Formula & Space group & Functional & Result \\
\hline
Sr3CuNb2O9 & P-3m1, trigonal & ML-r²SCAN+U & predicted direct-gap volume deformation potential aV 3.0 eV \\
CuGaRhS4 & P4_122, tetragonal & ML-r²SCAN & interband part of Im ε(ω) at a photon energy of 0.5 eV 29 \\